# Learned estimates of DFT results for real and hypothetical materials

Within ML-DFT (r2SCAN), NdFe6CoIr in P4/mmm, #123 is found to have an electron-phonon resistivity at 300 K of 24 micro-ohm cm. MgGa4 in C2/m, #12 was studied in ML-DFT (r2SCAN), where its electron-phonon resistivity at 300 K equals 17 micro-ohm cm. Within ML-DFT (r2SCAN), Mg4NiSi in Cmce is found to have an electron-phonon resistivity at 300 K of 18 micro-ohm cm. Mo2HfAl in Fm-3m, #225 was studied in ML-DFT (r2SCAN), where its electron-phonon resistivity at 300 K equals 51 micro-ohm cm. Sc6O5 in C2/m, #12 was studied in ML-DFT (PBEsol), where its electron-phonon resistivity at 300 K equals 59 micro-ohm cm. LaFe4Si2 in I4/mmm, #139 was studied in ML-DFT (r2SCAN), where its electron-phonon resistivity at 300 K equals 53 micro-ohm cm. Within ML-DFT (r2SCAN), NdCl2Ca2 in P4/nmm, #129 is found to have an electron-phonon resistivity at 300 K of 53 micro-ohm cm. Within ML-DFT (r2SCAN), FePt2Be in P4/mmm, #123 is found to have an electron-phonon resistivity at 300 K of 7 micro-ohm cm. BaPt2Sn2 in I-4, #82 was studied in ML-DFT (PBEsol), where its electron-phonon resistivity at 300 K equals 53 micro-ohm cm. FeZr6N4 in Cmcm was studied in ML-DFT (PBEsol), where its electron-phonon resistivity at 300 K equals 62 micro-ohm cm. Within ML-DFT (r2SCAN), PdPt2B2 in R-3m, #166 is found to have an electron-phonon resistivity at 300 K of 10 micro-ohm cm. Ca4La3SiAg in P4mm, #99 was studied in ML-DFT (PBEsol), where its electron-phonon resistivity at 300 K equals 103 micro-ohm cm. Within ML-DFT (r2SCAN), YPdAl2 in Cmcm, #63 is found to have an electron-phonon resistivity at 300 K of 21 micro-ohm cm. Within ML-DFT (r2SCAN), Nb3Rh2 in P4/mbm is found to have an electron-phonon resistivity at 300 K of 55 micro-ohm cm. ZnSb7 in P-43m, #215 was studied in ML-DFT (r2SCAN), where its electron-phonon resistivity at 300 K equals 49 micro-ohm cm. Within ML-DFT (r2SCAN), La3Mn4Cu3Pd2S12 in P42/mmc, #131 is found to have an electron-phonon resistivity at 300 K of 107 micro-ohm cm.